Estimated by a model fitted to DFT

estimated DFT-HSE06 run on monoclinic HfO2, complex formed by a N-on-O substitution and an interstitial N atom (N_O–N_i) (remark: shallow levels aren't counted) finished: (+/2+) CTL above the VBM = 2.11 eV